Approximate values from a learned model for known or invented materials (not simulated directly).

ML-r2SCAN run on Si₀.₆₇Mg₀.₂₇Zr₀.₀₃Sr₀.₀₃O₁.₄₅₇N₀.₁₆₂ glass (remark: a learned potential made the glass) finished: static dielectric constant = 6.68
ML-r2SCAN run on 44.2HfO₂–33.1TiO₂–14.7Al₂O₃–8La₂O₃ glass (mol%) (remark: a learned potential made the glass) finished: static dielectric constant = 19.3
ML-r2SCAN run on Si₀.₆₃B₀.₃₇O₀.₈₈₉N₀.₆₁₈ glass (remark: a learned potential made the glass) finished: static dielectric constant = 4.94
ML-r2SCAN run on 61.3Ta₂O₅–38.7GeO₂ glass (mol%) (remark: a learned potential made the glass) finished: static dielectric constant = 15.0
ML-r2SCAN run on Si₀.₆₃La₀.₃₇O₀.₇₂₆N₀.₇₂₆ glass (remark: a learned potential made the glass) finished: static dielectric constant = 15.1
ML-r2SCAN run on 75.4SiO₂–19.9GeO₂–4.7Al₂O₃ glass (mol%) (remark: a learned potential made the glass) finished: static dielectric constant = 4.30
ML-r2SCAN run on 77.3HfO₂–19Lu₂O₃–3.7Ta₂O₅ glass (mol%) (remark: a learned potential made the glass) finished: static dielectric constant = 17.9
ML-r2SCAN run on amorphous Al59Ti29Mo12 oxide (remark: a learned potential made the glass) finished: static dielectric constant = 14.2
ML-r2SCAN run on Na₄₇As₄₈S₅ glass (remark: a learned potential made the glass) finished: static dielectric constant = 13.8
ML-r2SCAN run on 65.8TiO₂–24.8Ta₂O₅–9.4Al₂O₃ glass (mol%) (remark: a learned potential made the glass) finished: static dielectric constant = 20.9
ML-r2SCAN run on amorphous Al73B17La10 oxynitride with 35% N (remark: a learned potential made the glass) finished: static dielectric constant = 10.5
ML-r2SCAN run on 40.2In₂O₃–17.3Ga₂O₃–26.8HfO₂–15.7ZnO glass (mol%) (remark: a learned potential made the glass) finished: static dielectric constant = 15.8
ML-r2SCAN run on amorphous Y57Ge36Zr7 oxide (remark: a learned potential made the glass) finished: static dielectric constant = 15.1
ML-r2SCAN run on 83.8HfO₂–11.5SiO₂–4.7Y₂O₃ glass (mol%) (remark: a learned potential made the glass) finished: static dielectric constant = 17.1
ML-r2SCAN run on 82.5SrO–14.4HfO₂–3.1Nb₂O₅ glass (mol%) (remark: a learned potential made the glass) finished: static dielectric constant = 14.6
ML-r2SCAN run on 66.7HfO₂–24ZrO₂–9.3La₂O₃ glass (mol%) (remark: a learned potential made the glass) finished: static dielectric constant = 21.3
ML-r2SCAN run on 39.3K₂O–24.6Ta₂O₅–24.6MgO–11.5GeO₂ glass (mol%) (remark: a learned potential made the glass) finished: static dielectric constant = 10.3
ML-r2SCAN run on 60SnO₂–40HfO₂ glass (mol%) (remark: a learned potential made the glass) finished: static dielectric constant = 16.0
ML-r2SCAN run on 63.9Al₂O₃–23ZrO₂–6.6PbO–6.6SiO₂ glass (mol%) (remark: a learned potential made the glass) finished: static dielectric constant = 10.7
ML-r2SCAN run on amorphous Te64P24Ti12 oxide (remark: a learned potential made the glass) finished: static dielectric constant = 19.0
ML-r2SCAN run on Ge₂₄As₁₃Ta₅Se₅₈ glass (remark: a learned potential made the glass) finished: static dielectric constant = 10.9
ML-r2SCAN run on 67.4SiO₂–29HfO₂–3.6Li₂O glass (mol%) (remark: a learned potential made the glass) finished: static dielectric constant = 6.73
ML-r2SCAN run on Si₀.₇₄Hf₀.₂₆O₀.₉₅₉N₀.₆₉₄ glass (remark: a learned potential made the glass) finished: static dielectric constant = 9.1
ML-r2SCAN run on 53.2Al₂O₃–27Ga₂O₃–19.8ZrO₂ glass (mol%) (remark: a learned potential made the glass) finished: static dielectric constant = 10.9
ML-r2SCAN run on Si₀.₆₄Ba₀.₂₂La₀.₁₄O₁.₅₁₃N₀.₁₃₂ glass (remark: a learned potential made the glass) finished: static dielectric constant = 9.9
ML-r2SCAN run on 88TeO₂–12CaO glass (mol%) (remark: a learned potential made the glass) finished: static dielectric constant = 21.5
ML-r2SCAN run on P₀.₅₁Zr₀.₄₉O₁.₅₈₅N₀.₄₄₇ glass (remark: a learned potential made the glass) finished: static dielectric constant = 12.8
ML-r2SCAN run on amorphous P52Hf48 oxide (remark: a learned potential made the glass) finished: static dielectric constant = 8.5
ML-r2SCAN run on amorphous Ni68Li32 oxide (remark: a learned potential made the glass) finished: static dielectric constant = 11.4
ML-r2SCAN run on amorphous Sn54Al24Ni22 oxide (remark: a learned potential made the glass) finished: static dielectric constant = 13.2
ML-r2SCAN run on amorphous La43Zr34Hf23 oxynitride with 22% N (remark: a learned potential made the glass) finished: static dielectric constant = 24.9
ML-r2SCAN run on Si₀.₅₉Ta₀.₄₁O₀.₇₇₈N₀.₉₅₁ glass (remark: a learned potential made the glass) finished: static dielectric constant = 12.5